Surrogate-model predictions

crystal, theory, remark, work of separation (WoS) [J/m^2]
YZn(100) [Pm-3m] on FePt(001) [P4/mmm], ML-predicted r2SCAN+rVV10, -, 3.79
Zr5Ge3(10-10) [P6_3/mcm] on LaGaO3(001) [Pnma], ML-predicted r2SCAN+rVV10, this method failed a lab check: work of separation, 3.05
Cu(111) [Fm-3m] on SrGa2Te4(010) [Cccm], ML-predicted r2SCAN+rVV10, this method failed a lab check: work of separation, 0.82
SrTl(110) [Pm-3m] on InBi(001) [P4/nmm], ML-predicted r2SCAN+rVV10, -, 0.91